{"compound": "In0.125Ga0.875As0.8125P0.1875/GaAs1−xSbx (x = 0.9375) heterostructure, (110) orientation, at the in-plane lattice constant of GaAs", "method": "ML-HSE06 with spin–orbit coupling", "remark": "this method failed a lab check", "hole barrier from the first layer into the second [eV]": -1.2}
{"compound": "amorphous Bi35.1Si2.8Al1.6O60.6", "method": "ML-r²SCAN+rVV10", "remark": "a learned potential made the glass", "Young's modulus [GPa]": 44}
{"compound": "ZrC(100) contact to 1L MoSe2", "method": "ML-r²SCAN+rVV10", "unrelaxed work of separation [J/m²]": 0.6}
{"compound": "monoclinic Ca2MnInO5", "space_group": "P21, #4", "method": "ML-r²SCAN+U and HSE06", "static permittivity": 17}
{"compound": "La0.5Bi0.5ScO3/BaTi0.25Ge0.75O3 on PrScO3(001)", "method": "an ML model of a dielectric-dependent hybrid with spin–orbit coupling", "remark": "this method failed a lab check", "hole barrier from the first layer into the second [eV]": 0.8}
{"compound": "amorphous Si35.2B2.6O37.9N24.3", "method": "ML-r²SCAN", "remark": "a learned potential made the glass", "static dielectric constant": 5.4}
{"compound": "tetragonal La9Y2Mg3Ni6B6", "space_group": "P4mm, #99", "method": "ML-r²SCAN", "plasma frequency [eV]": 2.2}
{"compound": "tetragonal Ga2Te5", "space_group": "I4/m, #87", "system": "(110) slab", "method": "ML-r²SCAN+rVV10", "ionization energy [eV]": 5.3}
{"compound": "monoclinic CaLa2S4", "space_group": "C2/c, #15", "system": "La vacancy defect (Vac_{La})", "method": "ML-r²SCAN with HSE06 band edges", "remark": "further charges may be stable", "transition level above valence band (0/-1) [eV]": 0.9}
{"compound": "triclinic K2SrCaNb4O12F2", "space_group": "P-1, #2", "method": "ML-r²SCAN", "energy of formation [eV/atom]": -3.1}
{"compound": "amorphous Ti61Ta27Nb12 oxide", "method": "ML-r²SCAN+rVV10", "remark": "a learned potential made the glass", "Young's modulus [GPa]": 105}
{"compound": "film of Fe(110) on SiC(110) (zinc blende structure)", "method": "ML-r²SCAN+rVV10 with HSE06 band edges", "electron barrier [eV]": 0.5}